Output of a DFT surrogate for known or invented materials.

Pa2 Pd6 Pt3 Sn12 (C2/m) / ML-r2SCAN (remark: probably metallic, and in good metals electrons carry most of the heat) / theoretical minimum κL 0.56 W/mK
C4 In5 O1 (Immm) / ML-r2SCAN (remark: probably metallic, and in good metals electrons carry most of the heat) / theoretical minimum κL 0.9 W/mK
AgTh2V3O12 (I41/amd) / ML-r2SCAN / theoretical minimum κL 1.0 W/mK
Al1 Pd2 Pt1 (Fm-3m) / ML-r2SCAN (remark: probably metallic, and in good metals electrons carry most of the heat) / theoretical minimum κL 0.8 W/mK
B1 Ga1 Ir1 Mn1 (F-43m) / ML-r2SCAN (remark: probably metallic, and in good metals electrons carry most of the heat) / theoretical minimum κL 1.1 W/mK
Ca1 Si2 Zr1 (Cmcm) / ML-r2SCAN (remark: probably metallic, and in good metals electrons carry most of the heat) / theoretical minimum κL 1.1 W/mK
Pr2AlO3N (I4mm) / ML-r2SCAN / theoretical minimum κL 1.6 W/mK
Ag1 Y2 (I4/mcm) / ML-r2SCAN (remark: probably metallic, and in good metals electrons carry most of the heat) / theoretical minimum κL 0.40 W/mK
Bi4 K1 Nb8 Ta14 (P4/mmm) / ML-r2SCAN (remark: probably metallic, and in good metals electrons carry most of the heat) / theoretical minimum κL 0.47 W/mK
Ag2 Rh1 Se5 Si1 (I4/mmm) / ML-r²SCAN+rVV10 (remark: probably metallic, and in good metals electrons carry most of the heat) / theoretical minimum κL 0.48 W/mK
Co1 Fe1 La1 Ru1 (Cmm2) / ML-r2SCAN (remark: probably metallic, and in good metals electrons carry most of the heat) / theoretical minimum κL 0.67 W/mK
Ag3 Cl6 Y1 (C2/m) / ML-r²SCAN+rVV10 / theoretical minimum κL 0.37 W/mK
HfCe4Bi (C2/m) / ML-r2SCAN (remark: probably metallic, and in good metals electrons carry most of the heat) / theoretical minimum κL 0.40 W/mK
Co1 Cu1 Ni1 Ru1 (Pmmm) / ML-r2SCAN (remark: probably metallic, and in good metals electrons carry most of the heat) / theoretical minimum κL 1.3 W/mK
BaPd2Ga5 (Immm) / ML-r2SCAN (remark: probably metallic, and in good metals electrons carry most of the heat) / theoretical minimum κL 0.65 W/mK
Ag1 Ba4 Ga1 Rh2 (P-6m2) / ML-r²SCAN+rVV10 (remark: probably metallic, and in good metals electrons carry most of the heat) / theoretical minimum κL 0.21 W/mK